Machine-learning estimates, not calculations

theta-Al2O3, Zr-on-Al substitution neighboring a F-on-O substitution (Zr_Al–F_O) by surrogate HSE (remark: shallow levels aren't counted) -> transition level above valence band (+1/0) 4.88 eV
h-BN in P63/mmc, Ag on B's site next to Nb on B's site by ML-HSE (remark: shallow levels aren't counted) -> transition level below conduction band (-1/-2) 1.24 eV
rhombohedral FOY, interstitial Pt (Pt_i) diffusion, q=0 by ML-estimated HSE -> migration barrier 1.36 eV
AlN, Mg-on-Al substitution neighboring a Cl-on-N substitution (Mg_Al–Cl_N) by surrogate HSE -> binding energy (positive if they attract) (Cl_N(+2) + Mg_Al(-1) → Cl_N–Mg_Al(+1)) 1.54 eV
3C-SiC in F-43m, Bi on C's site next to a vacancy of Si by ML-HSE (remark: shallow levels aren't counted) -> transition level above valence band (+2/+1) 0.28 eV
diamond cubic Si in Fd-3m, P on Si's site next to vanadium (V, which isn't a vacancy) on Si's site by ML-predicted HSE (remark: shallow levels aren't counted) -> transition level above valence band (+1/0) 0.43 eV
monoclinic Ga2O3, interstitial Cr atom neighboring a Zr-on-Ga substitution (Cr_i–Zr_Ga) by estimated HSE -> binding energy (positive if they attract) (between neutral defects) 0.15 eV
GaN, interstitial K atom neighboring a vacant Ga site (K_i–Va_Ga) by ML-predicted HSE (remark: shallow levels aren't counted) -> transition level above valence band (-1/-2) 1.63 eV
baddeleyite-type HfO2, interstitial Ni atom neighboring a Lu-on-Hf substitution (Ni_i–Lu_Hf) by ML-predicted HSE (remark: shallow levels aren't counted) -> transition level above valence band (0/-1) 3.55 eV
rutile SnO2 in P42/mnm, Mn on Sn's site next to interstitial Mn by surrogate HSE -> binding energy (positive if they attract) (Mn_Sn(0) + Mn_i(+2) → Mn_Sn–Mn_i(+2)) 1.3 eV
rutile GeO2, interstitial Cr (Cr_i) diffusion, q=+3 by ML-r²SCAN -> migration barrier 1.61 eV
Ge, interstitial Ni atom neighboring an interstitial H atom (Ni_i–H_i) by surrogate HSE -> binding energy (positive if they attract) (H_i(-1) + Ni_i(0) → H_i–Ni_i(-1)) 0.58 eV
monoclinic ZrO2 in P21/c, Ag on Zr's site next to Ta on Zr's site by ML-HSE (remark: shallow levels aren't counted) -> transition level above valence band (-2/-3) 5.15 eV
zinc-blende GeSi, interstitial Be atom neighboring a Pd-on-Ge substitution (Be_i–Pd_Ge), ordered alloy structure by estimated HSE -> binding energy (positive if they attract) (Pd_Ge(0) + Be_i(+2) → Pd_Ge–Be_i(+2)) 0.6 eV
cuprite Cu2O, interstitial Ti (Ti_i) diffusion, q=+3 by ML-estimated r²SCAN -> migration barrier 0.84 eV
cubic O3Y2 in Ia-3, interstitial Cl atom neighboring a vacant O site (Cl_i–Va_O) by ML-estimated HSE -> binding energy (positive if they attract) (v_O(-1) + Cl_i(-1) → v_O–Cl_i(-2)) 0.41 eV
CdTe, interstitial Pt (Pt_i) diffusion, q=0 by ML-estimated r²SCAN -> migration barrier 0.67 eV
OZn, interstitial Mn atom neighboring an interstitial K atom (Mn_i–K_i) by estimated HSE (remark: shallow levels aren't counted) -> transition level above valence band (+2/+1) 1.67 eV
zinc-blende GaAs in F-43m, Ga on As's site next to I on As's site by surrogate HSE (remark: shallow levels aren't counted) -> transition level above valence band (+2/+1) 0.02 eV
quartz (O2Si) in P3_221, Sr-on-Si substitution neighboring a Sn-on-Si substitution (Sr_Si–Sn_Si) by ML-estimated HSE -> binding energy (positive if they attract) (Fermi level at mid-gap) 0.04 eV
HfZrO4 in Pc, Sr on Zr's site next to Ta on Hf's site, an ordered alloy by ML-estimated HSE (remark: shallow levels aren't counted) -> transition level above valence band (+2/+1) 0.51 eV
N2OSi2 in Cmc2_1, interstitial Ni atom neighboring a Ca-on-Si substitution (Ni_i–Ca_Si) by surrogate HSE (remark: shallow levels aren't counted) -> transition level above valence band (+1/0) 1.02 eV
InP, Sc-on-In substitution neighboring a Fe-on-In substitution (Sc_In–Fe_In) by ML-estimated HSE -> binding energy (positive if they attract) (Fe_In(-1) + Sc_In(0) → Fe_In–Sc_In(-1)) 0 eV
CuAu-I ordered As2GaIn in P-4m2, interstitial vanadium atom neighboring a Sr-on-In substitution, ordered alloy structure by ML-predicted HSE -> binding energy (positive if they attract) (Fermi level at the valence band's top) 1.03 eV